cubic Cr₄AlAgSe₈ (space group F4̄3m) (300 K) was studied in ML-r2SCAN meta-GGA, where its volumetric heat capacity at constant volume equals 1.8 MJ/(m³ K).
tetragonal Bi₂Ni₂HfMg (space group I4̄2d) (300 K) was studied in ML-r2SCAN meta-GGA, where its volumetric heat capacity at constant volume equals 2.0 MJ/(m³ K).
Within ML-r2SCAN meta-GGA, MgCaGeO₄ olivine (300 K) is found to have a volumetric heat capacity at constant volume of 2.5 MJ/(m³ K).
Pr3Si2O7Cl3 (space group P21) (at 300 K) was studied in ML-r2SCAN meta-GGA, where its volumetric heat capacity at constant volume equals 2.0 MJ/(m³ K).
Within ML-r2SCAN meta-GGA, tetragonal ordered Ba₀.₇₅Ca₀.₂₅F₂ (space group I4/mmm) (300 K) is found to have a volumetric heat capacity at constant volume of 2.1 MJ/(m³ K).
Within ML-r2SCAN meta-GGA, Cs2KAl3F12 (space group Cmc21) (at 300 K) is found to have a volumetric heat capacity at constant volume of 2.2 MJ/(m³ K).
Within ML-r2SCAN+U, triclinic Mn₂MgSbO₆ (space group P1) (300 K) is found to have a volumetric heat capacity at constant volume of 2.9 MJ/(m³ K).
Within ML-r2SCAN meta-GGA, triclinic Cu₂ScLi₃P₂S₁₀ (space group P1̄) (300 K) is found to have a volumetric heat capacity at constant volume of 1.8 MJ/(m³ K).